Estimates, from a fitted model

For each compound: ML-estimated coefficient of thermal expansion [×10⁻⁶ K⁻¹]; ML-estimated Debye temperature [K]; ML-estimated thermal conductivity k [W/(m K)]; ML-estimated elastic modulus E [GPa]; ML-estimated volume per atom [Å³]
Cs3Ag(MoO4)2: 26.0 184 0.80 29 20.4
Tl₀.₃Si₀.₇: 11.6 229 13.7 69 21.8
Zn₂SiS₄: 8.6 340 3.13 74 20.4
NaCr(SeO₃)₂: 20.1 359 2.27 66 13.53
CeN₂: 11.0 445 10.9 220 12.97
Ti₀.₈₂Nb₀.₁₈ [No. 63]: 9.0 299 13.8 100 17.59
Ni₂Sn: 14.5 309 29.7 140 13.53
Ca₄Nd₃BiO₁₀: 10.4 390 1.20 130 15.23
Ti₆AlMnC₄: 9.4 670 12.8 290 12.22
S₇Ga₁₃: 16.8 300 8.9 72 19.87
Sr₀.₆Ca₁.₄Sb₂S₃O₂: 15.1 248 1.11 52 21.7
Pb₀.₈Cd₀.₂S [No. 225]: 19.9 195 0.78 67 25.2
Zn3Al2(SiS4)3: 8.5 364 1.93 74 20.6
Mn3B2(GeO4)3: 7.0 545 3.14 160 10.62
NiZn13: 22.1 330 66 120 14.38
S₂GaFe₃: 13.4 354 4.28 120 14.45
RuW₃: 6.3 346 19.1 360 15.33
Nb₀.₇Mo₀.₃B₁.₉₉: 7.1 826 65 532 8.86
Ho₆Br₁₃: 24.1 158 1.21 30 30.5
GdP13: 10.9 360 3.74 70 20.1
Sc₀.₅₄La₀.₄₆: 9.0 204 10.7 50 30.4
Mg₀.₀₈Cd₀.₉₂: 30.1 185 53 51 21.5
Na₂Cu₅Si₄O₁₄: 9.1 462 3.91 100 11.65
Mn3P7IO13: 10.8 355 2.92 61 14.98